Output of a DFT surrogate for real and hypothetical materials

## Sr2MnO3 (space group C2/c), at 300 K
ML-r2SCAN+U results
frequency below which heat is carried (50%): 52.6 cm-1